Surrogate-model predictions for known or invented materials (not simulated directly):

Compound & Symmetry & Case & Functional & Remark & (0/+1) defect level above the top of the valence band [eV] \\
\hline
β-bismuth sesquioxide & - & $\mathrm{F_{O}}$ center & ML-HSE06 & further charges may be stable & 2.66 \\
ferroelectric strontium bismuth niobium oxide & - & $\mathrm{Y_{Sr}}$ center & ML-HSE06 & further charges may be stable & 3.46 \\
tetragonal BeSiAs$_{2}$ & I$\bar{4}$2d, #122 & $\mathrm{As_{Si}}$ center & ML-HSE06 & further charges may be stable & 1.15 \\
triclinic Au$_{3}$ScO$_{6}$ & P$\bar{1}$, #2 & $\mathrm{Zr_{Sc}}$ center & ML-HSE06 & further charges may be stable & 1.91 \\
Sn3Se2S4O18 & P21/c & Cr on Sn's site & ML-r²SCAN with HSE06 band edges & further charges may be stable & 1.28 \\
monoclinic ordered Ga$_{0.25}$Al$_{0.75}$N & Cm, #8 & $\mathrm{Fe_{Ga}}$ center & ML-r²SCAN with HSE06 band edges & further charges may be stable & 0.79 \\
triclinic NaYbF$_{4}$ & P1, #1 & $\mathrm{V_{F}}$ center & ML-r²SCAN with HSE06 band edges & further charges may be stable & 4.99 \\
NaAcTe2 & R-3m & Ca on Na's site & ML-r²SCAN+rVV10 with HSE06 band edges & further charges may be stable & 2.21 \\
hexagonal InTiO$_{3}$ & P6$_{3}$/m, #176 & $\mathrm{H_{i}}$ center & ML-r²SCAN with HSE06 band edges & further charges may be stable & 2.34 \\
monoclinic C$_{15}$H$_{14}$N$_{4}$O & P2$_{1}$, #4 & $\mathrm{H_{C}}$ center & ML-r²SCAN+rVV10 with HSE06 band edges & further charges may be stable & 0.76 \\
monoclinic Ba$_{5}$SrO$_{6}$ & C2/m, #12 & $\mathrm{Cl_{O}}$ center & ML-r²SCAN with HSE06 band edges & further charges may be stable & 3.47 \\
Mg2TiO4 & P4122 & V on Ti's site & ML-HSE06 & further charges may be stable & 2.51 \\
orthorhombic RuGa$_{2}$ & Fddd, #70 & $\mathrm{Si_{Ga}}$ center & ML-r²SCAN with HSE06 band edges & further charges may be stable & 0.58 \\
Lu2TeO6 & P2/c & S on O's site & ML-r²SCAN with HSE06 band edges & further charges may be stable & 1.99 \\
orthorhombic Sc$_{2}$S$_{3}$O$_{12}$ & Pbcn, #60 & $\mathrm{Nb_{Sc}}$ center & ML-r²SCAN with HSE06 band edges & further charges may be stable & 3.81 \\
monoclinic Cu$_{2}$HfTe$_{3}$ & C2/m, #12 & $\mathrm{Pm_{Cu}}$ center & ML-r²SCAN with HSE06 band edges & further charges may be stable; 4f levels left out & 0.41 \\